Machine-learning estimates, not calculations

Q: What does ML-estimated HSE06 give for the first-neighbour pair formed by Si substituting for Zn and Ti substituting for Zn in zinc-blende ZnS (space group F-43m) (remark: shallow levels aren't counted)?
A: The transition level below conduction band (+3/+2) is 2.2 eV.

Q: What does ML-predicted HSE06 give for Mg on Al's site next to Sc on Al's site in wurtzite AlN (remark: shallow levels aren't counted)?
A: The energy of the 0/-1 transition below the conduction band bottom is 4.88 eV.

Q: What does ML-predicted HSE06 give for Br on Si's site next to Mg on Si's site in 4H-SiC (remark: shallow levels aren't counted)?
A: The energy of the +1/0 transition below the conduction band bottom is 1.63 eV.

Q: What does ML-estimated HSE06 give for Al on Si's site next to Zn on Si's site in β-Si3N4 (remark: shallow levels aren't counted)?
A: The distance of the -1/-2 level below the conduction band is 4.46 eV.

Task: estimate the ML-estimated HSE06 result for Re occupying one Ti site in the first coordination shell of a single Al atom replacing Ti in rutile TiO2 (space group P42/mnm) (remark: shallow levels aren't counted).
Answer: +1/0 level below the conduction band minimum 0.83 eV

Q: What does estimated HSE06 give for a nearest-neighbor pair of a Na_i interstitial and a Cl interstitial in silicon (remark: shallow levels aren't counted)?
A: The +2/+1 thermodynamic level below the CBM is 0.44 eV.

Task: estimate the ML-estimated HSE06 result for Ca occupying one Ge site paired with the Cr_i defect at nearest-neighbour distance in rutile GeO2 (remark: shallow levels aren't counted).
Answer: 0/-1 level below the conduction band minimum 0.25 eV

Q: What does estimated HSE06 give for a nearest-neighbor pair of a H_i interstitial and a Cr atom at an interstitial site in 2H-WSe2 (space group P63/mmc) (remark: shallow levels aren't counted)?
A: The depth of the +2/+1 level below the CBM is 1.06 eV.